Output of a DFT surrogate for materials that may not exist (not calculations)

According to ML-HSE06+SOC, the In<sub>0.5</sub>Al<sub>0.5</sub>As<sub>0.875</sub>P<sub>0.125</sub>/In<sub>x</sub>Ga<sub>1−x</sub>P (x = 0.625) heterojunction on a (001) In<sub>0.9625</sub>Ga<sub>0.0375</sub>P substrate (remark: this method failed a lab check) has an electron barrier from the first layer into the second of -0.2 eV.